Q: What does ML-r²SCAN+rVV10 with HSE06 band edges give for Tb_Mg in magnesium cadmium telluride (MgCd4Te5) (#160) (in the growth that favours it most) (remark: further charges may be stable)?
A: The energy of defect formation with the Fermi level at the gap centre is 0.8 eV.

Q: What does ML-r²SCAN+rVV10 with HSE06 band edges give for Tl_Bi in Bi2Te2Se (#166) (in the growth that favours it most) (remark: further charges may be stable)?
A: The energy of defect formation with the Fermi level at the gap centre is 0.4 eV.

Q: What does ML-r²SCAN with HSE06 band edges give for O vacancy in Ni3ZnO4 (P4/mmm) (in the growth that favours it most) (remark: further charges may be stable)?
A: The energy of defect formation with the Fermi level at the gap centre is 1.6 eV.

Task: estimate the ML model of the study of a defect (r²SCAN, against HSE06's band edges) result for Al_i in MgNa2SbBr (#164) (remark: further charges may be stable).
Answer: ΔHf of the defect at EF = E_VBM + Eg/2 in its most favorable growth limit 2.2 eV

Task: estimate the ML-r²SCAN with HSE06 band edges result for H_i in barium phosphide (BaP8) (#2) (in the growth that favours it most) (remark: further charges may be stable).
Answer: energy of defect formation with the Fermi level at the gap centre 1.1 eV

Task: estimate the ML-r²SCAN+rVV10 with HSE06 band edges result for F on S's site in PtS2 (P-3m1) (in the growth that favours it most) (remark: further charges may be stable).
Answer: energy of defect formation with the Fermi level at the gap centre 1.2 eV

Q: What does ML-r²SCAN with HSE06 band edges give for F_O in tricalcium tungstate (#148) (in the growth that favours it most) (remark: further charges may be stable)?
A: The energy of defect formation with the Fermi level at the gap centre is -0.6 eV.

Q: What does ML-r²SCAN with HSE06 band edges give for Al_Hf in barium hafnium nitride (BaHfN2) (#129) (in the growth that favours it most) (remark: further charges may be stable)?
A: The energy of defect formation with the Fermi level at the gap centre is 1.8 eV.

Task: estimate the ML-r²SCAN with HSE06 band edges result for Y on Sr's site in SrZnF4 (I41/a) (in the growth that favours it most) (remark: further charges may be stable).
Answer: energy of defect formation with the Fermi level at the gap centre -1.1 eV

Task: estimate the ML-r²SCAN with HSE06 band edges result for N_O in copper yttrium tungsten oxide (CuYW2O8) (#15) (in the growth that favours it most) (remark: further charges may be stable).
Answer: energy of defect formation with the Fermi level at the gap centre 2.3 eV

Q: What does ML-r²SCAN with HSE06 band edges give for La_Sr in V3Nb3Y2Sr4O22 (#2) (in the growth that favours it most) (remark: further charges may be stable)?
A: The energy of defect formation with the Fermi level at the gap centre is -1.1 eV.

Q: What does an ML model of the study of a defect (r²SCAN, against HSE06's band edges) give for B_i in silver copper tantalum sulfide (AgCu2TaS4) (#111) (remark: further charges may be stable)?
A: The ΔHf of the defect at EF = E_VBM + Eg/2 in its most favorable growth limit is 4.3 eV.

Q: What does ML-r²SCAN+rVV10 with HSE06 band edges give for Sc_S in Sc2MnSe2S2 (#74) (in the growth that favours it most) (remark: further charges may be stable)?
A: The energy of defect formation with the Fermi level at the gap centre is 2.7 eV.

Task: estimate the ML-r²SCAN+rVV10 with HSE06 band edges result for V_Cd in AlCdSbS (#160) (in the growth that favours it most) (remark: further charges may be stable).
Answer: energy of defect formation with the Fermi level at the gap centre 1.7 eV

Q: What does ML-r²SCAN+rVV10 with HSE06 band edges give for Tm on Rb's site in RbScTe2 (P-3m1) (in the growth that favours it most) (remark: further charges may be stable)?
A: The energy of defect formation with the Fermi level at the gap centre is 0.6 eV.

Q: What does ML-r²SCAN+rVV10 with HSE06 band edges give for O vacancy in Ba3Sr3S4O4 (P2/m) (in the growth that favours it most) (remark: further charges may be stable)?
A: The energy of defect formation with the Fermi level at the gap centre is 1.0 eV.

Task: estimate the ML-r²SCAN with HSE06 band edges result for Ni_Se in CuSrSeF (#129) (in the growth that favours it most) (remark: further charges may be stable).
Answer: energy of defect formation with the Fermi level at the gap centre 2.3 eV

Q: What does an ML model of the study of a defect (r²SCAN, against HSE06's band edges) give for H_i in lanthanum indium oxide (La3InO6) (#36) (remark: further charges may be stable)?
A: The ΔHf of the defect at EF = E_VBM + Eg/2 in its most favorable growth limit is 0.2 eV.

Q: What does an ML model of the study of a defect (r²SCAN+rVV10, against HSE06's band edges) give for Sr_Ag in TaCu2AgTeSe3 (#8) (remark: further charges may be stable)?
A: The ΔHf of the defect at EF = E_VBM + Eg/2 in its most favorable growth limit is 2.4 eV.

Task: estimate the ML-r²SCAN+rVV10 with HSE06 band edges result for In vacancy in CdIn10GeTe13Se5 (P-3m1) (in the growth that favours it most) (remark: further charges may be stable).
Answer: energy of defect formation with the Fermi level at the gap centre 1.4 eV

Task: estimate the ML model of the study of a defect (r²SCAN+rVV10, against HSE06's band edges) result for S_i in In3AgSb2Te2 (#115) (remark: further charges may be stable).
Answer: ΔHf of the defect at EF = E_VBM + Eg/2 in its most favorable growth limit 1.9 eV

Task: estimate the ML model of the study of a defect (r²SCAN, against HSE06's band edges) result for Rb_Sr in SrLiP3O9 (#2) (remark: further charges may be stable).
Answer: ΔHf of the defect at EF = E_VBM + Eg/2 in its most favorable growth limit -0.3 eV

Q: What does ML-r²SCAN+rVV10 with HSE06 band edges give for As_S in tungsten molybdenum sulfide (WMoS4) (#164) (in the growth that favours it most) (remark: further charges may be stable)?
A: The energy of defect formation with the Fermi level at the gap centre is 0.4 eV.

Q: What does an ML model of the study of a defect (r²SCAN+rVV10, against HSE06's band edges, with one trapped carrier's self-interaction removed) give for In_Cd in magnesium cadmium telluride (MgCd3Te4) (#38) (remark: further charges may be stable)?
A: The ΔHf of the defect at EF = E_VBM + Eg/2 in its most favorable growth limit is 0.0 eV.

Task: estimate the ML-r²SCAN+rVV10 with HSE06 band edges result for Cs_i in TiCsPo2 (#15) (in the growth that favours it most) (remark: further charges may be stable).
Answer: energy of defect formation with the Fermi level at the gap centre 1.4 eV

Task: estimate the ML-r²SCAN with HSE06 band edges result for Te_N in Hf2N2Te (#194) (in the growth that favours it most) (remark: further charges may be stable).
Answer: energy of defect formation with the Fermi level at the gap centre 4.3 eV

Task: estimate the ML-r²SCAN with HSE06 band edges result for As on Ge's site in GeSi3 (P-4m2) (in the growth that favours it most) (remark: further charges may be stable).
Answer: energy of defect formation with the Fermi level at the gap centre 0.3 eV

Task: estimate the ML model of the study of a defect (r²SCAN+rVV10, against HSE06's band edges) result for H_i in Be4Te3Se (#121) (remark: further charges may be stable).
Answer: ΔHf of the defect at EF = E_VBM + Eg/2 in its most favorable growth limit 1.9 eV

Q: What does ML-r²SCAN with HSE06 band edges give for S_O in lithium ditungstate (#2) (in the growth that favours it most) (remark: further charges may be stable)?
A: The energy of defect formation with the Fermi level at the gap centre is 1.4 eV.

Task: estimate the ML model of the study of a defect (r²SCAN, against HSE06's band edges, with one trapped carrier's self-interaction removed) result for Mg_Al in indium aluminum sulfide (InAlS3) (#169) (remark: further charges may be stable).
Answer: ΔHf of the defect at EF = E_VBM + Eg/2 in its most favorable growth limit 0.6 eV

Q: What does ML-r²SCAN with HSE06 band edges give for H_i in cadmium tetraphosphide (#14) (in the growth that favours it most) (remark: further charges may be stable)?
A: The energy of defect formation with the Fermi level at the gap centre is 1.4 eV.

Q: What does ML-r²SCAN with HSE06 band edges give for Zn_Li in lithium hafnium oxide (Li4HfO4) (#2) (in the growth that favours it most) (remark: further charges may be stable)?
A: The energy of defect formation with the Fermi level at the gap centre is 0.1 eV.